# ML estimates for materials that may not exist

Task: estimate the ML-r2SCAN+rVV10 result for amorphous Al40Si34Zr26 oxynitride with 26% N (remark: a learned potential made the glass).
Answer: Young's modulus 140 GPa

Q: What does ML-HSE06 hybrid DFT give for Ca2YbRuO6 (Fm-3m)?
A: The predicted band gap is 2.57 eV.